Predictions of a model fitted to DFT for possibly hypothetical materials.

Rh (001) on a CdF<sub>2</sub> (110) (fluorite type) substrate was studied in ML-r²SCAN+rVV10 with HSE06 band edges, where its electron barrier equals 0.9 eV. Au (111) on a LaPO<sub>4</sub> (010) (monazite type) substrate was studied in ML-r²SCAN+rVV10 with HSE06 band edges, where its electron barrier equals 4.4 eV. Within ML-r²SCAN+rVV10 with HSE06 band edges, Ti (0001) on a CaCO<sub>3</sub> (10−14) (calcite type) substrate is found to have an electron barrier of 2.3 eV. Within ML-r²SCAN+rVV10 with HSE06 band edges, Tl(0001) on LaAlO3(11−20) (rhombohedral perovskite structure) is found to have an electron barrier of 1.3 eV. Within ML-r²SCAN+rVV10 with HSE06 band edges, Ag (001) on a BaF<sub>2</sub> (111) (fluorite type) substrate is found to have an electron barrier of 3.4 eV. Within ML-r²SCAN+rVV10 with HSE06 band edges, Bi (0001) on a PbF<sub>2</sub> (111) (fluorite type) substrate is found to have an electron barrier of 2.3 eV. Within ML-r²SCAN+rVV10 with HSE06 band edges, Cr(110) on NaF(001) (rock salt structure) is found to have an electron barrier of 3.0 eV. Within ML-r²SCAN+rVV10 with HSE06 band edges, Pd(111) on NaTaO3(010) (orthorhombic perovskite structure) is found to have an electron barrier of 1.1 eV. Sb (0001) on a LaOCl (001) (matlockite type) substrate was studied in ML-r²SCAN+rVV10 with HSE06 band edges, where its electron barrier equals 2.0 eV. W(110) on SrO-ended SrTiO3(001) (cubic perovskite structure) was studied in ML-r²SCAN+rVV10 with HSE06 band edges, where its electron barrier equals 0.1 eV. Au(111) on SrF2(111) (fluorite structure) was studied in ML-r²SCAN+rVV10 with HSE06 band edges, where its electron barrier equals 4.5 eV. Within ML-r²SCAN+rVV10 with HSE06 band edges, Co (0001) on a BeAl<sub>2</sub>O<sub>4</sub> (101) (olivine type) substrate is found to have an electron barrier of 4.6 eV. Au (111) on an Al<sub>2</sub>SiO<sub>5</sub> (001) (andalusite type) substrate was studied in ML-r²SCAN+rVV10 with HSE06 band edges, where its electron barrier equals 4.2 eV. Within ML-r²SCAN+rVV10 with HSE06 band edges, AgMg(110) on BeO(11−20) (wurtzite structure) is found to have an electron barrier of 4.4 eV. Within ML-r²SCAN+rVV10 with HSE06 band edges, Au (001) on a ScPO<sub>4</sub> (100) (zircon type) substrate is found to have an electron barrier of 2.5 eV. Tl (0001) on an In<sub>2</sub>O<sub>3</sub> (11−20) (corundum structure) substrate was studied in ML-r²SCAN+rVV10 with HSE06 band edges, where its electron barrier equals -0.6 eV.